Estimates, from a fitted model

# ML-estimated work function φ [eV]
ClF: 5.82
Ir0.62Cu0.38O2: 6.18
Co2P2Si: 5.09
CaTe6: 4.86
Ba2Sn: 2.26
Y0.04La0.96B5.86: 2.98
Ni0.9Pd0.1: 4.94
cubic Mn6Au (Pm-3m): 4.50
InTeSi: 4.67
Tm0.95Lu0.05AgGe: 3.77
orthorhombic Cr11Sn (Immm): 4.47
CH6NSnF3: 4.92
Ce2B3: 1.90
CsLaSe2: 3.75
LaB4.872Te1.218: 3.87
La0.71Sr0.29B6: 2.50
Zr0.96Hf0.04C: 3.99
PbBi0.25In1.75Te4: 4.85
HfO1.69Te0.31: 4.61
Ba3GdNbHg3O10: 4.57
Sn0.73Ca0.27O: 4.72
La0.83Ca0.17B6: 2.62
TbBrO: 5.21
Ba2RhF12: 7.45
Ta3Pb: 4.26
Ni6.7Mn0.3Si: 4.91
BiSe0.25Te0.75Br: 5.39
La0.06Eu0.94Ga6: 3.91
tetragonal NaCoSb (P4/nmm): 2.57
TlTeAs: 4.52
Sr0.23La0.77B6: 2.53
SnB2: 4.67